Output of a DFT surrogate for real and hypothetical materials (not first-principles results):

Calculations on P213 OsSi(110) on P42/mnm SnO2(101) with ML-r2SCAN+rVV10 with HSE06 band edges yield a valence-band offset (OsSi minus SnO₂) of 3.00 eV.
Calculations on the a-SiO₂/a-HfO₂ heterostructure with a ternary oxide interlayer of 75 cation% Po and 25 cation% Ho with ML-r2SCAN meta-GGA (remark: a learned potential made the glass; this method failed a lab check; the HfO2 is largely crystalline) yield a threshold voltage shift of -0.781 V.
With ML-r2SCAN meta-GGA, we obtain for a crystalline Ti₃TaC₄/HfSiO₄ gate stack, interfacial oxygen 7 nm⁻² (remark: a learned potential made the glass) a work of adhesion Wad for rigid separation of 1.53 J/m2.
With ML-r2SCAN+rVV10 with HSE06 band edges, we obtain for cubic GaSb(110) on a hexagonal MoSe₂(0001) substrate a valence-band offset (GaSb minus MoSe₂) of 0.66 eV.